These calculated values have been blurred a little, so none is exact

{"compound": "ordered zinc blende InGaAs2", "system": "O_i diffusion, charge state 0", "method": "approximate HSE06", "E_mig within the (0 0 1) plane [eV]": 1.61}
{"compound": "rock salt ZrN", "system": "diffusion of Zr-site Co via Zr vacancies", "method": "approximate r²SCAN", "remark": "The lowest form has the vacancy as far from the guest as the definition allows, so they may repel, and be kept together only by the definition", "3D migration barrier [eV]": 3.18}
{"compound": "hexagonal La2O3", "system": "Sn_i diffusion, charge state +4", "method": "approximate r²SCAN", "E_mig within the (0 0 1) plane [eV]": 1.9}
{"compound": "InP", "system": "Si_i diffusion, charge state +2", "method": "approximate r²SCAN", "3D migration barrier [eV]": 1.33}
{"compound": "ordered zinc blende SiGe", "system": "interstitial vanadium diffusion, charge state 0, unpaired electrons: 1", "method": "approximate r²SCAN", "remark": "If the spin changes on the way, to 5 unpaired electrons, the barrier in r2SCAN could be as low as 0.89 eV; If the spin changes on the way, to 5 unpaired electrons, the barrier in HSE06 could be as low as 0.68 eV; If the spin changes on the way, to 3 unpaired electrons, the barrier in r2SCAN could be as low as 1.07 eV; If the spin changes on the way, to 3 unpaired electrons, the barrier in HSE06 could be as low as 0.86 eV", "3D migration barrier [eV]": 1.38}
{"compound": "3C-SiC", "system": "Ni_i diffusion, charge state 0", "method": "approximate r²SCAN", "3D migration barrier [eV]": 2.63}
{"compound": "GaAs", "system": "diffusion of Ga-site Hf via Ga vacancies, charge state -2", "method": "approximate HSE06", "3D migration barrier [eV]": 2.51}
{"compound": "bixbyite Y2O3", "system": "diffusion of Y-site Ti via Y vacancies, charge state -2", "method": "approximate r²SCAN", "3D migration barrier [eV]": 2.44}
{"compound": "Al", "system": "diffusion of Al-site Au via Al vacancies", "method": "approximate r²SCAN", "3D migration barrier [eV]": 0.3}
{"compound": "orthorhombic Si2N2O", "system": "Ga_i diffusion, charge state +1", "method": "approximate HSE06", "barrier to migration in the [0 0 1] direction [eV]": 0.48}
{"compound": "CdTe", "system": "Ca_i diffusion, charge state +2", "method": "approximate r²SCAN", "3D migration barrier [eV]": 1.61}
{"compound": "rhombohedral YOF", "system": "diffusion of Y-site Fe via Y vacancies, charge state -3, unpaired electrons: 5", "method": "approximate r²SCAN", "E_mig within the (0 0 1) plane [eV]": 3.47}
{"compound": "polar orthorhombic HfO2", "system": "H_i diffusion, charge state -1", "method": "approximate HSE06", "barrier to migration in the [1 0 0] direction [eV]": 1.13}
{"compound": "AlAs", "system": "P_i diffusion, charge state +1", "method": "approximate r²SCAN", "3D migration barrier [eV]": 0.36}
{"compound": "ZnTe", "system": "Be_i diffusion, charge state +2", "method": "approximate r²SCAN", "3D migration barrier [eV]": 0.82}
{"compound": "bixbyite In2O3", "system": "diffusion of In-site Y via In vacancies, charge state -3", "method": "approximate r²SCAN", "3D migration barrier [eV]": 2.21}
{"compound": "zinc blende BN", "system": "W_i diffusion, charge state +2", "method": "approximate HSE06", "3D migration barrier [eV]": 1.7}
{"compound": "Rh", "system": "diffusion of Rh-site Pt via Rh vacancies", "method": "approximate r²SCAN", "3D migration barrier [eV]": 2.11}
{"compound": "GaN", "system": "Al_i diffusion, charge state +1", "method": "approximate r²SCAN", "E_mig within the (0 0 1) plane [eV]": 0.93}
{"compound": "C54 TiSi2", "system": "diffusion of Ti-site W via Ti vacancies", "method": "approximate r²SCAN", "remark": "In r2SCAN the search met a form with two or more host atoms on other elements' sites, 1.3 eV under the path's top", "3D migration barrier [eV]": 5.1}
{"compound": "Si3N4", "space_group": "P63/m", "system": "Cr migration by the interstitial mechanism, β-phase, charge +1, unpaired electrons: 5", "method": "approximate r²SCAN", "barrier to migration in the [0 0 1] direction [eV]": 0.17}
{"compound": "cuprite Cu2O", "system": "Au_i diffusion, charge state +1", "method": "approximate r²SCAN", "remark": "The lowest form's or the saddle's largest moves, in the smaller cell and then in HSE06, add up to over 0.8 Å, so HSE06's value is less sure", "3D migration barrier [eV]": 0.87}
{"compound": "tetragonal SrTiO3", "system": "Cu_i diffusion, charge state +2, unpaired electrons: 1", "method": "approximate r²SCAN", "3D migration barrier [eV]": 1.82}
{"compound": "ZnO", "space_group": "P63mc", "system": "Li migration by the vacancy mechanism, wurtzite, on Zn's site, paired with a vacancy of Zn, charge -3", "method": "approximate r²SCAN", "remark": "The guest and the vacancy have formal charges of one sign, so they may repel, and be kept together only by the definition", "E_mig within the (0 0 1) plane [eV]": 1.37}